Estimates, from a fitted model

compound | ML-estimated static dielectric constant ε_s
LaPO<sub>3</sub> 13.9
ScTiNbO<sub>6</sub> 37.7
Rh<sub>0.55</sub>Co<sub>0.45</sub>O<sub>2</sub> 17.0
Sr8Al2V4ZnO22 13.6
BaSn<sub>0.38</sub>Ti<sub>0.62</sub>O<sub>3</sub> 50
ZnBi<sub>2</sub>O<sub>4</sub> 23.6
BeGaGeHO<sub>5</sub> 7.4
MnS<sub>2</sub>O<sub>5</sub> 7.0
In<sub>2</sub>KNbO<sub>6</sub> 20.5
O<sub>6</sub>PrSbTi 21.7
ZnF<sub>1.8</sub>Br<sub>0.2</sub> 7.7
DyInS<sub>2</sub>O 19.6
Ba<sub>3</sub>GdNb<sub>3</sub>O<sub>12</sub> 39.2
CsBiSe<sub>3</sub>O<sub>8</sub> 17.8
Bi0.35Y0.65PO4 14.3
Y<sub>1.96</sub>W<sub>0.04</sub>MnZnO<sub>6</sub> (P2<sub>1</sub>/c) 18.4